Rough figures, taken from calculations and perturbed at random

- La2O3, Co atom at an interstitial site in charge state +1, hexagonal, unpaired electrons: 2: approximate r2SCAN kinetic barrier to long-range diffusion (within the (0 0 1) plane) 0.98 eV
- ZnTe (F-43m), O migration by the interstitial mechanism, zinc-blende, charge -2: approximate r2SCAN hopping barrier for long-range diffusion (in all three dimensions) 1.65 eV
- zinc-blende ZnS, +2 state of O substituting S and migrating via a S vacancy: approximate r2SCAN migration energy (in all three dimensions) 1.9 eV
- SrTiO3 (I4/mcm), Au migration by the interstitial mechanism, tetragonal, charge +1: approximate HSE06 migration enthalpy (in all three dimensions) 1.82 eV
- CdTe, vacancy-assisted Al on Cd sites (with V_Cd) in the -1 charge state, zinc-blende: approximate r2SCAN energy barrier for diffusion (excluding formation) (in all three dimensions) 1.98 eV
- θ-Al2O3, W in interstitial configuration with charge +2, unpaired electrons: 2: approximate HSE06 diffusion barrier (along [0 1 0]) 1.32 eV
- Au, W on Au moving with a neighbouring V_Au, fcc: approximate r2SCAN hopping barrier for long-range diffusion (in all three dimensions) 1.41 eV
- Rh, Au_Rh–V_Rh complex, fcc: approximate r2SCAN energy barrier for diffusion (excluding formation) (in all three dimensions) 2.02 eV
- BeO, interstitially diffusing Ni with charge 0, wurtzite: approximate HSE06 hopping barrier for long-range diffusion (within the (0 0 1) plane) 0.29 eV
- TiO2, Ar atom at an interstitial site in charge state 0, anatase: approximate HSE06 activation energy for migration (in all three dimensions) 0.86 eV
- rhombohedral LaAlO3 (R-3c), vanadium interstitial migration, q = +2, unpaired electrons: 3: approximate r²SCAN barrier to migration in the [1 2 -1] direction 1.4 eV
- InP, Pd on interstitial sites in charge state 0, zinc-blende: approximate HSE06 migration barrier (in all three dimensions) 0.42 eV
- zinc-blende GaP, mobile interstitial O, q = 0: approximate HSE06 migration energy (in all three dimensions) 2.58 eV
- HfSiO4, +2 state of S on interstitial sites, zircon-type: approximate r2SCAN migration barrier (along [0 0 1]) 1.36 eV
- Al (Fm-3m), zinc hopping via vacancies, fcc, on Al's site, paired with a vacancy of Al: approximate r2SCAN diffusion barrier (in all three dimensions) 0.79 eV
- Cu2O, mobile interstitial H with charge +1, cuprite: approximate r2SCAN kinetic barrier to long-range diffusion (in all three dimensions) 0.42 eV
- TaC (Fm-3m), F in interstitial configuration, rock-salt: approximate r2SCAN rate-limiting migration barrier (in all three dimensions) 1.2 eV
- zinc-blende AlAs, vacancy-assisted Sb on As sites (with V_As) in the -1 charge state: approximate r2SCAN diffusion barrier (in all three dimensions) 2.84 eV
- GeO2, Si in interstitial configuration in the 0 charge state, α-quartz: approximate r2SCAN (remark: r2SCAN's barrier changed by +0.45 eV from the smaller supercell to the larger, so it may not be converged in the cell's size; In r2SCAN a form with the displaced host atom further from the guest, or the host further rearranged, lies up to 0.1 eV below the lowest compact form; At the highest saddle the closed shell isn't the lowest electronic state) migration energy (in all three dimensions) 3.45 eV
- Ti (P63/mmc), Cu_Ti bound to a nearest-neighbour Ti vacancy, hcp: approximate r2SCAN rate-limiting migration barrier (within the (0 0 1) plane) 0.78 eV
- TiSi2, Ti-site Nb with an adjacent Ti vacancy, C54: approximate r2SCAN migration enthalpy (in all three dimensions) 4.91 eV
- zinc-blende GaSb, B_Ga with a neighbouring V_Ga [-3]: approximate r2SCAN migration barrier (in all three dimensions) 2.78 eV
- Sc2O3 (Ia-3), interstitial Co atoms in the +3 charge state, bixbyite: approximate HSE06 (remark: r2SCAN's barrier changed by -0.30 eV from the smaller supercell to the larger, so it may not be converged in the cell's size; At the highest saddle the closed shell isn't the lowest electronic state; If the spin changes on the way, to 2 unpaired electrons, the barrier in r2SCAN in the smaller cell could be as low as 2.16 eV; If the spin changes on the way, to 4 unpaired electrons, the barrier in r2SCAN could be as low as 2.07 eV; If the spin changes on the way, to 4 unpaired electrons, the barrier in HSE06 could be as low as 1.94 eV) migration barrier (in all three dimensions) 3.13 eV
- HfO2 (Pca21), vacancy-mediated S_O (V_O partner), q = +2, polar orthorhombic: approximate r2SCAN diffusion barrier (along [0 0 1]) 1.17 eV
- orthorhombic Si2N2O, -1 state of Sb on interstitial sites: approximate HSE06 energy barrier for diffusion (excluding formation) (along [0 0 1]) 0.36 eV
- silicon, N_Si–V_Si complex with charge 0, unpaired electrons: 1: approximate r2SCAN (remark: The program warned of excitonic_instability at the lowest form or on the highest hop, so an electronic state may not be the lowest) long-range migration barrier (in all three dimensions) 3.3 eV
- BN (F-43m), P interstitial, q = -1, zinc-blende: approximate r2SCAN (remark: The r2SCAN search in the smaller supercell gave a path whose top lies 0.3 eV above this path's highest saddle in that same cell) diffusion barrier (in all three dimensions) 5.5 eV
- germanium, diffusing Be interstitials carrying total charge +2: approximate HSE06 diffusion barrier (in all three dimensions) 0.26 eV
- Nb (Im-3m), vacancy-mediated Ag diffusion, bcc, on Nb's site, paired with a vacancy of Nb: approximate r2SCAN migration enthalpy (in all three dimensions) 0.65 eV
- ZnO, interstitial Au atoms in the +1 charge state, wurtzite: approximate r2SCAN long-range migration barrier (in all three dimensions) 0.98 eV
- C (Fd-3m), O migration by the interstitial mechanism, diamond-cubic, charge 0: approximate r2SCAN migration barrier (in all three dimensions) 3.03 eV
- SiO2, interstitially diffusing Au with charge +1, α-quartz: approximate r2SCAN rate-limiting migration barrier (along [0 0 1]) 0.47 eV